Worth remembering: KAg₅C₃SN₄O₃ has an ML-estimated volume per atom of 17.1 Å³.

Furthermore, Mg₂Co₁₂N₇ exhibits an ML-estimated volume per atom of 10.3 Å³ per atom.